Surrogate-model predictions

compound, symmetry, system, functional, result
Ge, Fd-3m, "diffusing Si interstitials in charge state 0, diamond-cubic", ML-r2SCAN, hopping barrier for long-range diffusion 0.72 eV
YF3, -, "Br on interstitial sites in the -1 charge state, orthorhombic", surrogate HSE06, migration barrier 0.76 eV
SiC, F-43m, "nitrogen hopping via vacancies, 3C, on C's site, paired with a vacancy of C, charge -1", ML-estimated r2SCAN, migration barrier 4.1 eV
θ-Al2O3, -, mobile interstitial Cd in the +2 charge state, ML-predicted r2SCAN, rate-limiting migration barrier 0.85 eV
TiO2, P42/mnm, "interstitial palladium diffusion, rutile, charge +3", estimated r2SCAN, long-range migration barrier 1.01 eV
monoclinic ZrO2, -, Zr-site Lu with an adjacent Zr vacancy in charge state -5, surrogate r2SCAN, long-range migration barrier 2.59 eV
Sc2O3, Ia-3, "interstitial W atoms with charge +4, bixbyite", ML-predicted r2SCAN, migration enthalpy 2.29 eV
GaP, -, "Re_Ga–V_Ga complex [-1], zinc-blende", ML-predicted r2SCAN, migration barrier 2.49 eV
ZnSe, -, "+2 state of Ti on interstitial sites, zinc-blende", ML-predicted r2SCAN, diffusion barrier 1.05 eV
zinc-blende CdTe, -, C interstitial in the +4 charge state, ML-r2SCAN, rate-limiting migration barrier 1.25 eV
LiTaO3, R3c, "diffusing In interstitials, q = +1, rhombohedral", ML-estimated r2SCAN, long-range migration barrier 1.14 eV
silicon, -, +1 state of Si-site B with an adjacent Si vacancy, surrogate r2SCAN, migration barrier 2.2 eV